Estimated by a model fitted to DFT

Q: What does ML-estimated HSE06 give for Re occupying one Hf site and B substituting for Hf on neighbouring sites in HfZrO4 (space group Pc) (an ordered alloy) (remark: shallow levels aren't counted)?
A: The +5/+4 level, VBM-referenced is 0.07 eV.

Task: estimate the surrogate HSE06 result for a Lu atom occupying a Mg site paired with interstitial F in MgO (space group Fm-3m) (remark: shallow levels aren't counted).
Answer: transition level above valence band (+2/+1) 0.1 eV

Q: What does ML-HSE06 give for Ni replacing a Si atom paired with an extra, interstitial H atom in 4H-SiC (remark: shallow levels aren't counted)?
A: The 0/-1 level relative to the VBM is 1.39 eV.

Q: What does ML-HSE06 give for Li on Si's site next to Mg on Si's site in alpha-quartz SiO2 (space group P3221) (remark: shallow levels aren't counted)?
A: The ε(-2/-3) − E_V is 4.99 eV.

Q: What does ML-estimated HSE06 give for a single Fe interstitial directly beside a single Ca atom replacing Mo in molybdenite (MoS2) (space group P63/mmc) (remark: shallow levels aren't counted)?
A: The +1/0 level relative to the VBM is 0.1 eV.

Task: estimate the ML-predicted HSE06 result for Te on O's site next to a vacancy of O in monoclinic ZrO2 (remark: shallow levels aren't counted).
Answer: transition level above valence band (+6/+4) 0.64 eV

Q: What does ML-estimated HSE06 give for a nearest-neighbor pair of a Si atom occupying a Hf site and substitutional Sc on the Hf sublattice in monoclinic HfO2 (remark: shallow levels aren't counted)?
A: The thermodynamic charge transition level (-1/-2) from the valence band is 4.89 eV.

Q: What does ML-predicted HSE06 give for Li substituting for Ga and Nb at a site normally held by Ga side by side in wurtzite GaN (remark: shallow levels aren't counted)?
A: The +1/0 thermodynamic level (from VBM) is 0.36 eV.

Q: What does estimated HSE06 give for the nearest-neighbour pair of Hf at a site normally held by In and an extra N atom between lattice sites in bixbyite In2O3 (space group Ia-3) (remark: shallow levels aren't counted)?
A: The +2/+1 level, VBM-referenced is 1.53 eV.

Task: estimate the ML-HSE06 result for Y on the W sublattice paired with Al occupying one W site at nearest-neighbour distance in bulk 2H-WS2 (remark: shallow levels aren't counted).
Answer: transition level for -2/-3 relative to the VBM 0.98 eV

Task: estimate the ML-estimated HSE06 result for a complex of a single Ca atom replacing Si and one C atom in place of a host O atom at nearest-neighbour separation in sinoite (Si2N2O) (remark: shallow levels aren't counted).
Answer: location of ε(-3/-4) above the valence band edge 4.98 eV

Q: What does surrogate HSE06 give for the In_Ga-N_i complex in β-Ga2O3 (remark: shallow levels aren't counted)?
A: The 0/-1 level, VBM-referenced is 2.76 eV.

Task: estimate the estimated HSE06 result for the first-neighbour pair formed by F on the O sublattice and a single Li interstitial in rutile GeO2 (remark: shallow levels aren't counted).
Answer: thermodynamic charge transition level (+2/0) from the valence band 3.65 eV

Q: What does ML-estimated HSE06 give for Cl replacing a N atom next to Sb in place of one Al atom in wurtzite AlN (remark: shallow levels aren't counted)?
A: The +4/+2 level, VBM-referenced is 2.22 eV.

Task: estimate the estimated HSE06 result for substitutional C on the O site adjacent to a single Li atom replacing Al in α-Al2O3 (space group R-3c) (remark: shallow levels aren't counted).
Answer: location of ε(0/-2) above the valence band edge 4.1 eV

Task: estimate the surrogate HSE06 result for the Be_Ga-Mg_Zn pair in crystalline InGaZnO4, with Ga and Zn ordered in rows (remark: shallow levels aren't counted).
Answer: 0/-1 thermodynamic level (from VBM) 0.76 eV